Properties predicted by machine learning for real and hypothetical materials.

Task: estimate the ML model of the study of a defect (r2SCAN, against HSE06's band edges) result for the point defect Au_Ga in Ca5Ga6O14 (Cmc21) (remark: further charges may be stable).
Answer: defect's formation energy in mid-gap, under the growth that favours it 2.7 eV

Task: estimate the ML model of the study of a defect (r2SCAN, against HSE06's band edges) result for the point defect H_i in Cu2MgSiS4 (Pmn21) (remark: further charges may be stable).
Answer: defect's formation energy in mid-gap, under the growth that favours it 1.9 eV

Q: What does ML-r2SCAN with HSE06 band edges give for the point defect Y_Cd in Y9CdTaMo5O32 (P2) (optimal growth conditions for forming the defect) (remark: further charges may be stable)?
A: The formation energy with Fermi level in mid gap is -1.0 eV.

Q: What does an ML model of the study of a defect (r2SCAN, against HSE06's band edges) give for the point defect H_i in Be2GeSiAs4 (Pc) (remark: further charges may be stable)?
A: The defect's formation energy in mid-gap, under the growth that favours it is 2.1 eV.

Task: estimate the ML-r2SCAN with HSE06 band edges result for the point defect Si_Se in MgSe2 (Pa-3) (optimal growth conditions for forming the defect) (remark: further charges may be stable).
Answer: formation energy with Fermi level in mid gap 3.9 eV

Task: estimate the ML-r2SCAN with HSE06 band edges result for the point defect Ba_Mg in Ba2Mg3F10 (C2/m) (optimal growth conditions for forming the defect) (remark: further charges may be stable).
Answer: formation energy with Fermi level in mid gap 2.5 eV

Task: estimate the ML-r2SCAN with HSE06 band edges result for the point defect O_Se in LiLaSe2 (P-3m1) (optimal growth conditions for forming the defect) (remark: further charges may be stable).
Answer: formation energy with Fermi level in mid gap 1.2 eV

Task: estimate the ML-r2SCAN+rVV10 with HSE06 band edges result for the point defect Mo_Sb in SrMg2Sb2 (P-3m1) (optimal growth conditions for forming the defect) (remark: further charges may be stable).
Answer: formation energy with Fermi level in mid gap 2.8 eV

Task: estimate the ML-r2SCAN with HSE06 band edges result for the point defect O_i in CaFe2O4-type SrY2O4 (optimal growth conditions for forming the defect) (remark: further charges may be stable).
Answer: formation energy with Fermi level in mid gap 1.4 eV

Task: estimate the ML model of the study of a defect (r2SCAN+rVV10, against HSE06's band edges) result for the point defect V_Zn in Sr4Zn3Se7 (P41) (remark: further charges may be stable).
Answer: defect's formation energy in mid-gap, under the growth that favours it 0.5 eV

Task: estimate the ML-r2SCAN with HSE06 band edges result for Si on C's site in C17H17N3O3 (P-1) (in the growth that favours it most) (remark: further charges may be stable).
Answer: formation energy with Fermi level in mid gap 2.9 eV

Q: What does ML-r2SCAN with HSE06 band edges give for Pr on Zn's site in BaZn2(PO4)2 (P21/c) (in the growth that favours it most) (remark: further charges may be stable)?
A: The formation energy with Fermi level in mid gap is 0.9 eV.